Surrogate-model predictions

crystal	symmetry	case	method	remark	result
tetragonal TiSrO₃	I4/mcm, tetragonal	substitutional Zr on the Sr site neighboring substitutional C on the O site	ML-HSE	-	binding energy Eb (neutral pair from neutral constituents, positive if bound) 1.97 eV
SiC	P6₃mc, hexagonal	Mn–vacancy pair moving on the Si sublattice, 4H, q = -2	ML-estimated HSE	-	migration barrier 3.73 eV
diamond-cubic Ge	Fd-3m	interstitial Cr next to interstitial Na	estimated HSE	-	binding energy Eb (EF at the CBM, positive if bound) 0.37 eV
zircon-type HfSiO₄	-	substitutional Ge on the Hf site neighboring substitutional Ga on the Si site	ML-estimated HSE	-	binding energy Eb (Ga_Si⁻¹ + Ge_Hf⁻² ⇌ (Ga_Si–Ge_Hf)⁻³, positive if bound) -0.41 eV
rhombohedral AlLaO₃	R3̄c, rhombohedral	Ni interstitial defect neighboring substitutional Zr on the La site	ML-HSE	-	binding energy Eb (Zr_La⁺¹ + Niᵢ⁺² ⇌ (Zr_La–Niᵢ)⁺³, positive if bound) 0.28 eV
InGaAs2	P-4m2	Re migration by the interstitial mechanism, ordered zinc-blende, charge +3	surrogate r²SCAN	-	migration barrier 1.16 eV
zinc blende BAs	-	substitutional Sc on the B site neighboring substitutional Ga on the B site	ML-predicted HSE	-	binding energy Eb (Ga_B⁰ + Sc_B⁰ ⇌ (Ga_B–Sc_B)⁰, positive if bound) -0.04 eV
zinc blende GaAs	F4̄3m, cubic	substitutional Zn on the Ga site neighboring substitutional Ca on the Ga site	ML-predicted HSE	-	binding energy Eb (neutral pair from neutral constituents, positive if bound) 0 eV
ordered Hf₀.₅Zr₀.₅O₂	Pc, monoclinic	substitutional Y on the Zr site neighboring substitutional Ag on the Hf site, chemically ordered alloy	surrogate HSE	shallow levels aren't counted	charge-state transition level (0/-1) under the CBM 4.68 eV
alpha-quartz GeO2	P3121	Be on Ge's site next to Ti on Ge's site	estimated HSE	-	binding energy Eb (Be_Ge⁻² + Ti_Ge⁰ ⇌ (Be_Ge–Ti_Ge)⁻², positive if bound) 0.16 eV
o-HfO₂	Pca2₁, orthorhombic	Cr interstitial defect neighboring substitutional S on the O site	ML-predicted HSE	-	binding energy Eb (S_O⁰ + Crᵢ⁺² ⇌ (S_O–Crᵢ)⁺², positive if bound) 0.62 eV
h-BN	P6₃/mmc, hexagonal	H interstitial defect neighboring substitutional Hf on the B site	ML-estimated HSE	-	binding energy Eb (Hf_B⁰ + Hᵢ⁻¹ ⇌ (Hf_B–Hᵢ)⁻¹, positive if bound) 1.31 eV